Estimated by a model fitted to DFT

Compound; System; Theory; Remark; Transition level above valence band (+1/0) [eV]
zinc-blende Si0.5Ge0.5; nearest-neighbor Ga_Si–Ni_i pair, ordered arrangement of the alloy atoms; ML-HSE06; shallow levels aren't counted; 0.06